Machine-learning estimates, not calculations

polar orthorhombic HfO2, V_O defect in the first coordination shell of As on the Hf sublattice by estimated HSE06 → complex binding energy, As_Hf(-3) + v_O(-1) → As_Hf–v_O(-4) 1.53 eV
4H-SiC, Lu_Si substitution paired with a S atom occupying a C site by surrogate HSE06 → Fermi-level-dependent binding energy at the conduction band's bottom 0.65 eV
silicon, aluminum atom occupying a silicon site next to a chlorine atom occupying a silicon site by surrogate HSE06 (remark: shallow levels aren't counted) → +2/+1 level, VBM-referenced 0.57 eV